Estimates, from a fitted model

# ML-estimated Debye temperature [K]; ML-estimated modulus of elasticity [gigapascals]; ML-estimated formation enthalpy [eV/at.]; ML-estimated Knoop hardness [HV]
InRu2: 295 188 0.09 410
Pd₀.₀₆Rh₀.₉₄: 463 338 0.03 120
HfSiTa: 348 274 -0.75 1300
Mo4Au2Se8: 190 67 -0.54 300
LiPSr: 384 85 -1.11 400
PPtSc: 337 185 -1.32 684
EuPb2: 139 50 -0.59 90
Cs₂Se: 114 15.3 -1.32 41